| formula | space group | theory | remark | result |
|---|---|---|---|---|
| amorphous Sn9As4Se66Te21 | - | ML-r2SCAN+rVV10 | a learned potential made the glass | energy of formation ΔE_f 0.00 eV atom⁻¹ |
| ZrTiVSiO4 | R3m | ML-DFT (r2SCAN) | without LO-TO splitting | maximum zone-center phonon frequency (no LO-TO splitting) 667 cm⁻¹ |